# ML estimates

1. vanadium molybdenum tungsten oxide (V₄MoWO₁₆) (space group C2/m, no. 12): ML-r²SCAN+rVV10 vibrational Helmholtz free energy at 600 K -31 meV/atom
2. Sc-Hf-Rh-Zn compound ScHf₂Rh₄Zn (space group R3̄m, no. 166): ML-r²SCAN maximum plasma frequency 4.37 eV